Neither calculated nor measured, every value below is a machine-learned model's estimate of what the named method would find. Some random noise has been added.

Using surrogate HSE06 hybrid DFT, we find that the binding energy (positive if they attract) (between neutral defects) for the Co_i–Ta_i complex in sinoite (Si2N2O) is 2.5 eV.
Turning to H on O's site next to interstitial Sc in α-Al2O3 (R-3c), the surrogate HSE06 hybrid DFT binding energy Eb (positive if bound) for neutral pair from neutral constituents amounts to 2.31 eV.
Result for RuAl (110) deposited over Al at 11.1 atoms per nm² on Y-terminated YB<sub>2</sub> (11-21) (remark: this method has passed no lab check, and failed one on pairs that react), surrogate r2SCAN+rVV10 level, relaxed work of separation (impurity left on the energetically preferred surface): 2.9 J/m2.
Note on B-terminated TaB<sub>2</sub> (0001) covered first with 12.1 atoms of F per square nanometre and then with In (101) (remark: this method has passed no lab check, and failed one on pairs that react): relaxed work of separation with surrogate r2SCAN+rVV10 is 0.6 J/m2.
According to surrogate r2SCAN+rVV10, the film-substrate work of separation (including relaxation, with the impurity remaining on the surface where it is more stable) for the Os (0001)/B-terminated NbB<sub>2</sub> (0001) junction incorporating 0.22 ML of B (remark: this method has passed no lab check, and failed one on pairs that react) equals 3.9 J/m2.
Method: surrogate HSE06 hybrid DFT; property: E_bind (isolated defects minus complex) for neutral pair from neutral constituents; structure: the silver–zinc complex (Agᵢ–Zn_Si) in zinc-blende SiGe (ordered mixed crystal); value: 1.71 eV.
Method: surrogate HSE06 hybrid DFT; property: interstitial-to-cluster binding energy; structure: Al at an interstitial site trapped by a dopant-vacancy complex of composition PV in Ge (remark: all defects neutral); value: 5.4 eV.
For Mn on Zn's site next to Sb on Ga's site in InGaZnO4 (P2/m, an ordered alloy), surrogate HSE06 hybrid DFT gives the binding energy (positive if they attract) (between neutral defects) as 1.02 eV.
The short answer is that the surrogate HSE06 hybrid DFT binding energy (positive if they attract) (between neutral defects) for the Ni-Cl pair (Ni_i–Cl_i) in Si is 0.4 eV.
For a system consisting of Na on B's site next to interstitial Mo in cubic BAs (F-43m), the surrogate HSE06 hybrid DFT pair binding energy for neutral defects (> 0 is attractive) is 3.13 eV.
According to surrogate HSE06 hybrid DFT, the binding energy (positive if they attract) (between neutral defects) for a vacancy of O next to interstitial vanadium in α-quartz SiO2 (P3221) equals 3.03 eV.
For a single Pt interstitial at the interface of NiP on Si (110) (remark: an idealized interface), we find the surrogate r2SCAN meta-GGA bulk-to-interface segregation energy to be -2.2 eV.
Here the separation energy per unit area (after relaxation, impurity kept on the side that minimizes the energy) for Re (0001) on baddeleyite-type ZrO<sub>2</sub> (-111) with 2/3 ML of C where the two meet (remark: this method failed a lab check: a work of adhesion's change between two substrates) is given by surrogate r2SCAN+rVV10 as 1.1 J/m2.
Going by surrogate r2SCAN+rVV10, the interfacial work of separation (both surfaces relaxed, impurity retained by the one that binds it more strongly) for SrMoO<sub>4</sub> (001) coated with Au (111), with a sheet density of 1.0e15 Cl atoms per cm² at the boundary (remark: this method failed a lab check: a work of adhesion's change between two substrates) should be 0.32 J/m2.
